All results below come from a machine-learned surrogate that estimates what the named method would give; none is a calculation or measurement. Some random noise has been added.

The ML-predicted HSE06 prediction for the pair stabilization energy (energy saved by combining two neutral defects into a neutral complex) of SiGe (F-43m) containing the Li-on-Si substitution and Cr substituting for Si as nearest neighbours is 1.1 eV.
Here the binding energy (drop in energy from two distant neutral defects to one neutral pair) for a single Mo interstitial next to Y at a site normally held by Zr in ZrO2 is given by ML-predicted HSE06 as 4.73 eV.
The pair binding energy obtained with ML-predicted HSE06 for Cl at an interstitial site immediately neighbouring Nb occupying one Si site in silicon (remark: all defects neutral) is 3.3 eV.
For In on the Si sublattice paired with the Be-on-Si substitution at nearest-neighbour distance in silicon, the defect binding energy (pair and separate parts all uncharged, positive means bound) expected from ML-predicted HSE06 is 0.8 eV.
Modelling the Pt interstitial at the buried interface of La (fcc)-covered Si(111) (remark: an idealized interface) with ML-predicted r2SCAN, one finds that the segregation energy (negative when the best interface site is more stable than a site inside the semiconductor) is -3.0 eV.
Question: For a complex of an extra W atom between lattice sites and Bi substituting for Te at nearest-neighbour separation in ZnTe, what is the binding energy (cost of moving the two defects far apart, all species neutral) in ML-predicted HSE06? Answer: 2.0 eV.
